## a-Si17.4Mg15.4Al4Sc2.8O60.4
ML-r2SCAN meta-GGA results
remark: a learned potential made the glass
predicted energy gap including band tails: 4.33 eV

## amorphous germanium-arsenic-sulfur (10 at.% Ge, 17 at.% As and 73 at.% S)
ML-HSE06 hybrid DFT results
remark: a learned potential made the glass
predicted band gap excluding tail states: 2.99 eV

## amorphous Si55Pt45 oxide
ML-r2SCAN meta-GGA results
remark: a learned potential made the glass
predicted energy gap including band tails: 3.06 eV

## a-TeS3
ML-HSE06 hybrid DFT results
remark: a learned potential made the glass
predicted band gap excluding tail states: 2.05 eV

## amorphous Si56Al29Sr15 oxynitride with 13% N
ML-HSE06 hybrid DFT results
remark: a learned potential made the glass
predicted energy gap including band tails: 4.72 eV

## amorphous germanium-antimony-tellurium-selenium (36 at.% Ge, 11 at.% Sb, 20 at.% Te and 33 at.% Se)
ML-r2SCAN+D3 results
remark: a learned potential made the glass
predicted band gap excluding tail states: 1.21 eV

## amorphous Si72Sr28 oxide
ML-HSE06 hybrid DFT results
remark: a learned potential made the glass
predicted energy gap including band tails: 5.40 eV

## a-Si15.2Y15.2Al6.7O63
ML-r2SCAN meta-GGA results
remark: a learned potential made the glass
predicted energy gap including band tails: 4.60 eV

## amorphous Sb91Sc9 oxide
ML-HSE06 hybrid DFT results
remark: a learned potential made the glass
predicted energy gap including band tails: 3.50 eV

## amorphous As18Sb33S49
ML-HSE06 hybrid DFT results
remark: a learned potential made the glass
predicted band gap excluding tail states: 2.08 eV

## amorphous antimony-tellurium-selenium (19 at.% Sb, 77 at.% Te and 4 at.% Se)
ML-r2SCAN+D3 results
remark: a learned potential made the glass
predicted band gap excluding tail states: 0.85 eV

## a-Si24.2Sr13.6Ti3.3O39.5N19.4
ML-r2SCAN meta-GGA results
remark: a learned potential made the glass
predicted energy gap including band tails: 2.45 eV

## amorphous germanium-silicon-arsenic-sulfur (14 at.% Ge, 7 at.% Si, 35 at.% As and 44 at.% S)
ML-r2SCAN+D3 results
remark: a learned potential made the glass
predicted band gap excluding tail states: 1.82 eV

## a-Al19.6Si17.9La3.3O37.3N21.9
ML-HSE06 hybrid DFT results
remark: a learned potential made the glass
predicted energy gap including band tails: 4.24 eV

## a-Si20.5Al15.4O64.1
ML-HSE06 hybrid DFT results
remark: a learned potential made the glass
predicted energy gap including band tails: 5.79 eV

## a-Si21.9Sr13.2Ti2.6O62.3
ML-r2SCAN meta-GGA results
remark: a learned potential made the glass
predicted energy gap including band tails: 3.46 eV

## a-Ta14.2La12.7Si10.4O37.6N25.1
ML-r2SCAN meta-GGA results
remark: a learned potential made the glass
predicted energy gap including band tails: 2.81 eV

## amorphous As71Ta29 oxide
ML-r2SCAN meta-GGA results
remark: a learned potential made the glass
predicted energy gap including band tails: 3.41 eV

## amorphous gallium-tellurium-sulfur (9 at.% Ga, 37 at.% Te and 54 at.% S)
ML-r2SCAN+D3 results
remark: a learned potential made the glass
predicted band gap excluding tail states: 1.01 eV

## amorphous germanium-selenium-sulfur (43 at.% Ge, 13 at.% Se and 44 at.% S)
ML-r2SCAN+D3 results
remark: a learned potential made the glass
predicted band gap excluding tail states: 1.86 eV

## amorphous silicon-selenium-sulfur (17 at.% Si, 63 at.% Se and 20 at.% S)
ML-HSE06 hybrid DFT results
remark: a learned potential made the glass
predicted band gap excluding tail states: 2.69 eV

## a-Si22.1Ta8.3Y4.1O54.4N11.1
ML-HSE06 hybrid DFT results
remark: a learned potential made the glass
predicted energy gap including band tails: 3.98 eV

## amorphous aluminum-antimony-tellurium (7 at.% Al, 31 at.% Sb and 62 at.% Te)
ML-r2SCAN+D3 results
remark: a learned potential made the glass
predicted band gap excluding tail states: 1.04 eV

## a-Si21.9Sr7.9Y7.9O59.1N3.1
ML-r2SCAN meta-GGA results
remark: a learned potential made the glass
predicted energy gap including band tails: 4.09 eV

## a-Si28.1Y5.3Ti1.8O59N5.8
ML-r2SCAN meta-GGA results
remark: a learned potential made the glass
predicted energy gap including band tails: 3.02 eV

## a-Si27.4Al4.9Sr2.8O64.9
ML-r2SCAN meta-GGA results
remark: a learned potential made the glass
predicted energy gap including band tails: 4.64 eV

## amorphous Sb10Te47S43
ML-r2SCAN+D3 results
remark: a learned potential made the glass
predicted band gap excluding tail states: 1.05 eV

## amorphous gallium-germanium-antimony-sulfur (7 at.% Ga, 69 at.% Ge, 3 at.% Sb and 21 at.% S)
ML-r2SCAN+D3 results
remark: a learned potential made the glass
predicted band gap excluding tail states: 1.34 eV

## amorphous As62La38 oxide
ML-r2SCAN meta-GGA results
remark: a learned potential made the glass
predicted energy gap including band tails: 3.71 eV

## amorphous germanium-arsenic-tellurium-selenium (10 at.% Ge, 44 at.% As, 12 at.% Te and 34 at.% Se)
ML-r2SCAN+D3 results
remark: a learned potential made the glass
predicted band gap excluding tail states: 1.42 eV

## amorphous Si12As12Se76
ML-HSE06 hybrid DFT results
remark: a learned potential made the glass
predicted band gap excluding tail states: 2.40 eV

## amorphous gallium-silicon-sulfur (7 at.% Ga, 8 at.% Si and 85 at.% S)
ML-r2SCAN+D3 results
remark: a learned potential made the glass
predicted band gap excluding tail states: 2.11 eV